Estimates, from a fitted model

ML-estimated volume per atom [Å^3]:
Ba$_2$GdMn$_2$O$_6$F$_3$ | 13.64
BSeF$_7$ | 14.18
CeGa$_5$Pt$_3$ | 17.59
Mn$_2$NCl | 15.28
KBa12Pt3N2 | 41.9
MgB2F8 | 12.09
CsBS$_2$ [R-3m] | 29.6
LaRhAu$_2$ | 20.1